Within ML-r²SCAN, Zn6NiTe2 [P-62m, #189] is found to have a ρλ product along the least favorable axis of 43.6 ×10⁻¹⁶ Ω m².